Compound & Method & Remark & Work of separation W$_{sep}$ [J/m^2] \\
\hline
LiZnP(110) on Ge$_2$As$_2$Te$_5$(0001) & ML-r²SCAN+rVV10 & this method failed a lab check & 0.40 \\